Neural-network predictions for real and hypothetical materials.

Compound & Functional & Remark & Work of separation [J/m²] \\
\hline
film of MgSc$_2$S$_4$(100) on ferroelectric orthorhombic HfO$_2$(210) & ML-r2SCAN+rVV10 & this method failed a lab check & 1.6 \\
P3121 Te(10-10) on I-42d SiO2(110), fit 2 & ML-r2SCAN+rVV10 & this method failed a lab check & 0.7 \\
film of Ca$_3$WO$_6$(10$\bar{1}$) on cubic ZnS(110) & ML-r2SCAN+rVV10 & this method failed a lab check & 1.2 \\
film of V$_3$Sn(100) on AgGaSe$_2$(101) & ML-r2SCAN+rVV10 & this method failed a lab check & 2.2 \\
film of monoclinic MoO$_2$(10$\bar{1}$) on SnO$_2$(101) & ML-r2SCAN+rVV10 & this method failed a lab check & 3.2 \\
film of Zr$_3$GeO$_8$(101) on tetragonal GeO$_2$(100) & ML-r2SCAN+rVV10 & this method failed a lab check & 1.0 \\
film of MoB$_2$(10$\bar{1}$4) on NbP(001) & ML-r2SCAN+rVV10 & this method failed a lab check & 4.4 \\
film of HfIr$_3$(111) on InGaO$_3$(0001) & ML-r2SCAN+rVV10 & this method failed a lab check & 2.3 \\
film of MoGe$_2$(001) on Sr$_3$V$_2$O$_8$(01$\bar{1}$5), lattice match 2 & ML-r2SCAN+rVV10 & this method failed a lab check & 1.3 \\
P4/mmm Sr2Nb5O9(001) on P4/nmm NaMgAs(001) & ML-r2SCAN+rVV10 & this method failed a lab check & 1.0 \\
P63/mmc Ti(10-11) on Fm-3m Li3Sb(100), fit 3 & ML-r2SCAN+rVV10 & this method failed a lab check & 1.7 \\
Fm-3m RbCl(110) on P63mc CuI(10-10) & ML-r2SCAN+rVV10 & this method failed a lab check & 0.3 \\
film of PbF$_2$(111) on LiCl(100) & ML-r2SCAN+rVV10 & this method failed a lab check & 0.5 \\
film of KAs(010) on Ga$_2$Te$_5$(101) & ML-r2SCAN+rVV10 & this method failed a lab check & 0.6 \\
P2/c ZnWO4(111) on R-3m RbErS2(0001) & ML-r2SCAN+rVV10 & this method failed a lab check & 0.4 \\
film of Si$_3$Ge(112) [diamond structure (110)] on CaF$_2$(110) & ML-r2SCAN+rVV10 & this method failed a lab check & 0.9 \\
film of PtP$_2$(100) on trigonal Si$_3$N$_4$(10$\bar{1}$0) & ML-r2SCAN+rVV10 & this method failed a lab check & 2.2 \\
film of GaSb(110) on SrN$_2$O$_6$(111) & ML-r2SCAN+rVV10 & this method failed a lab check & 0.2 \\
film of TiAl(001) on Ba$_2$NF(10$\bar{1}$4) & ML-r2SCAN+rVV10 & this method failed a lab check & 2.0 \\
film of SrF$_2$(110) on Sb$_2$Te(0001) & ML-r2SCAN+rVV10 & this method failed a lab check & 0.3 \\
R3m NiS(11-20) on P63/mmc Ge(0001), fit 2 & ML-r2SCAN+rVV10 & this method failed a lab check & 1.6 \\
film of TaC(100) on InSb(111)A & ML-r2SCAN+rVV10 & this method failed a lab check & 1.0 \\
film of monoclinic ZrO$_2$(110) on MgO(100) & ML-r2SCAN+rVV10 & this method failed a lab check & 1.1 \\
film of Bi$_4$Se$_3$(0001) on TiSi(001) & ML-r2SCAN+rVV10 & this method failed a lab check & 1.1 \\
film of CuGaS$_2$(110) on Rb$_2$ZnCl$_4$(010) & ML-r2SCAN+rVV10 & this method failed a lab check & 0.4 \\
Fm-3m MgS(100) on C2/c Cu6Sn5(110) & ML-r2SCAN+rVV10 & this method failed a lab check & 0.7 \\
film of FeSn(0001) on PtCoO$_2$(0001) & ML-r2SCAN+rVV10 & this method failed a lab check & 5.4 \\
film of BaCu$_2$S$_2$(001) on Ag$_2$ZnSiS$_4$(010) & ML-r2SCAN+rVV10 & this method failed a lab check & 0.9 \\
P213 CoSi(100) on Pnma SrZrO3(010) & ML-r2SCAN+rVV10 & this method failed a lab check & 1.6 \\
film of Lu(0001) on PbO(100) & ML-r2SCAN+rVV10 & this method failed a lab check & 1.1 \\
film of YScO$_3$(001) on CuBSe$_2$(101) & ML-r2SCAN+rVV10 & this method failed a lab check & 1.2 \\
Fm-3m BaO(100) on Fm-3m K2Pt(111) & ML-r2SCAN+rVV10 & this method failed a lab check & 0.4 \\